Compound  Symmetry  Case  Theory  Result
Ge2P2S6  Pc  temperature: 300  ML-r²SCAN+rVV10  isotopically pure average lattice thermal conductivity at room temperature (r2SCAN, BTE) 1.1 W m⁻¹ K⁻¹
ZnAl2SnAs4  I-42m  temperature: 300  ML-DFT-r2SCAN  isotopically pure average lattice thermal conductivity at room temperature (r2SCAN, BTE) 26 W m⁻¹ K⁻¹
MgCaAs2O7  P-1  at T = 300 K  ML-DFT-r2SCAN  k_L (no isotope scattering) 2.1 W m⁻¹ K⁻¹
Ni3CuO4  P4122  at T = 300 K  ML-r²SCAN+U  k_L (no isotope scattering) 17 W m⁻¹ K⁻¹
IrGaIn2Cd3Se9  R3  at T = 300 K  ML-DFT-r2SCAN  k_L (no isotope scattering) 1.9 W m⁻¹ K⁻¹
Ga2GeTe  I-42d  temperature: 300  ML-r²SCAN+rVV10  isotopically pure average lattice thermal conductivity at room temperature (r2SCAN, BTE) 11 W m⁻¹ K⁻¹
LiCaGaAsS  R-3m  temperature: 300  ML-DFT-r2SCAN  isotopically pure average lattice thermal conductivity at room temperature (r2SCAN, BTE) 5 W m⁻¹ K⁻¹
RuZnTeO6  C2/c  at T = 300 K  ML-DFT-r2SCAN  k_L (no isotope scattering) 5 W m⁻¹ K⁻¹